Surrogate-model predictions (not calculations).

- Gd2Bi4O9 (space group I4/m), interstitial O: ML-HSE06 hybrid DFT (remark: further charges may be stable) (1+/0) charge transition level above the VBM 0.51 eV